crystal, space group, system, functional, remark, result
W10C9(100) surface, "C2/m, No. 12", -, ML-r2SCAN, -, work function 4.6 eV
87SiO2–13TiO2 glass (mol%), -, -, ML-r²SCAN+rVV10, a learned potential made the glass, formation energy -3.0 eV/atom
Rh2Ir3(11-20) surface, "R-3m, No. 166", -, ML-r2SCAN, -, surface energy 2.8 J/m2
MgInRu13Pt15, "R3m, No. 160", -, ML-r2SCAN, -, predicted band gap 0.0 eV
AgRhS2, "R3m, No. 160", temp. 300 K, ML-r²SCAN+rVV10, -, isotopically pure lattice thermal conductivity 4 W/(m K)
Na3Sn3BRh3Cl21, "C2/m, No. 12", -, ML-HSE06, -, predicted band gap 2.6 eV
BaAgGe3, Cmcm, -, ML-r2SCAN, -, shear modulus 29 GPa
Ba2La3Ag4, P21/c, -, ML-r2SCAN, -, plasma frequency 1.7 eV